Predictions of a model fitted to DFT for known or invented materials (not simulated directly)

## Pd₃Sn₃In₁₃Mn₂La₂(0001) [R-3m, no. 166]
ML-BEEF-vdW, on RPBE's structures results
H adsorption energy (BEEF-vdW): 0.1 eV

## Pt₂Ni₆Ho₃(110) [Im-3m, no. 229]
an ML model of the study of adsorption in HSE06 (starting from r2SCAN+rVV10's structures) results
HSE06 adsorption energy of O: -2.3 eV

## Ni₃Hg₂Si(10-12) [P6₃/mmc, no. 194]
ML-RPBE results
RPBE ΔE_ads(*H): -0.2 eV

## CoY(01-15) [R-3m, no. 166]
ML-RPBE results
RPBE ΔE_ads(*O): -2.6 eV

## TiPdO₃(11-23) [R3m, no. 160]
ML-r²SCAN results
H adsorption energy (r2SCAN): -1.0 eV

## PtMo₆O₁₇(100) [P1, no. 1]
ML-RPBE results
RPBE ΔE_ads(*H): -0.5 eV

## TaNp₁₂S₅(10-10) [P6₃mc, no. 186]
an ML model of the study of adsorption in HSE06 (starting from r2SCAN's structures) results
ΔE_ads(NH₃) at the HSE06 level: -0.9 eV

## AgGaSe2 [Pmn21], (211) surface
ML-RPBE results
ΔE_COOH* (RPBE): 0.1 eV

## Y₅As₂O₁₂(001) [C2/m, no. 12]
ML-r²SCAN results
H adsorption energy (r2SCAN): -0.9 eV

## Cu₉K(01-12) [P-3, no. 147]
ML-r²SCAN results
H adsorption energy (r2SCAN): -0.4 eV

## Co₂Ba₈Si₃Ge₅(021) [C2/c, no. 15]
ML-r²SCAN results
H adsorption energy (r2SCAN): -0.6 eV

## Pt₅Co₅Sc₂Sr₃(101) [Pnma, no. 62]
ML-RPBE results
RPBE ΔE_ads(*C): 2.3 eV

## Au₂MnZr(01-13) [P-3m1, no. 164]
ML-RPBE results
RPBE ΔE_ads(*C): 2.3 eV

## La8PdGe5 [I-4], (211) surface
ML-RPBE results
RPBE ΔE_ads(*H): -0.8 eV

## Ni₆Ga₇Zr₃As₃(011) [Amm2, no. 38]
ML-r²SCAN results
H adsorption energy (r2SCAN): -0.6 eV

## GaCuO₂(01-12) [R-3m, no. 166]
ML-r²SCAN results
S adsorption energy (r2SCAN): 0.7 eV

## SnMo₂Ta(221) [P4₂/mmc, no. 131]
ML-r²SCAN results
O adsorption energy (r2SCAN): -2.4 eV

## Sn₅Zn₃Tm₂(20-1) [C2/c, no. 15]
ML-RPBE results
ΔE_CO* (RPBE): -0.7 eV

## TiGe(0001) [P6₃/mmc, no. 194]
ML-RPBE results
RPBE ΔE_ads(*O): -1.9 eV

## Ga₇Au₄La₃(31-1) [C2/m, no. 12]
ML-RPBE results
ΔE_HCOO* (RPBE): -2.3 eV

## RhGaRu₂(110) [Fm-3m, no. 225]
ML-RPBE results
ΔE_CO* (RPBE): -1.8 eV

## Cr₅V₃Ti₄(001) [Amm2, no. 38]
ML-RPBE results
RPBE ΔE_ads(*C): 0.0 eV

## PbO₂(100) [Pbcn, no. 60]
an ML model of the study of adsorption in HSE06+D4 (starting from r2SCAN+rVV10's structures) results
energy of adsorption of CO from the D4-corrected HSE06 hybrid functional: -1.0 eV

## Ni₂Al₁₃TaLa₅(110) [Cmmm, no. 65]
an ML model of the study of adsorption in HSE06 (starting from r2SCAN's structures) results
ΔE_ads(CO) at the HSE06 level: -1.7 eV